Approximate values from a learned model for materials that may not exist (not first-principles results):

- titanium trisulfide monolayer/aluminum(111): ML-r2SCAN+rVV10 unrelaxed work of separation W_sep 1.4 J/m²
- O4Pb4S3Se (space group P-1, no. 2): ML-r2SCAN+U total (electronic + ionic) dielectric constant 38
- Al0.8125In0.1875Sb/In0.8125Al0.1875As0.6875Sb0.3125 heterojunction, strained to GaSb (110): ML-HSE06 with spin–orbit coupling (remark: this method failed a lab check) valence band lineup (In0.1875Al0.8125Sb measured from In0.8125Al0.1875As0.6875Sb0.3125) 0.2 eV
- K6Na3GaSb4 (space group P63/mmc), Mg on Ga's site: ML-HSE06 (remark: further charges may be stable) ε(+1/0) − Ev 0.2 eV
- Ba7S4SrTe4 (space group P4/mmm, no. 123): ML-r2SCAN+rVV10 hole effective mass mh* 0.7 m₀
- R-3 YI3(0001) on I41/amd BaCu2O2(001): ML-r2SCAN+rVV10 with HSE06 band edges valence band lineup (YI3 measured from BaCu2O2) -2.2 eV
- aluminum antimonate (AlSbO4) (space group P2/c, no. 13): ML-r2SCAN, quasi-harmonic to first order direction-averaged linear expansion coefficient αL(300 K) computed with the r2SCAN functional 5 ×10⁻⁶ K⁻¹
- As3KMg4 (space group R-3m, no. 166): ML-r²SCAN G-modulus 26 GPa
- AsCr3 (space group Pm-3n, no. 223): ML-r²SCAN incompressibility 94 GPa
- AlGa4Si3(100) slab (space group Cmcm, no. 63): ML-r²SCAN work function Φ 4.5 eV
- CaGa2S4 (space group P4/nbm), (100) surface: ML-r2SCAN+rVV10 ionisation energy 6.8 eV
- TbPt2Sn (space group P63/mmc), (0001) surface: ML-RPBE *OOH adsorption energy ΔE from RPBE 2.1 eV
- CdHg3Te6Zn2 (space group Cm, no. 8): ML-r2SCAN+rVV10 r2SCAN-BTE orientationally averaged lattice thermal conductivity at room temperature in the isotopically pure limit 0.7 W/(m·K)
- Y2Mo3O12 (space group Pba2), Mo on Y's site: ML-r2SCAN with HSE06 band edges (remark: further charges may be stable) ε(+1/0) − Ev 3.2 eV
- Cu6TaTe8V (space group P-4m2, no. 115): ML-r²SCAN clamped-ion dielectric permittivity ε(∞) 10
- Al3MoNi4O15Ta2 (space group Pbcn, no. 60): ML-r²SCAN CBM effective mass 8 m₀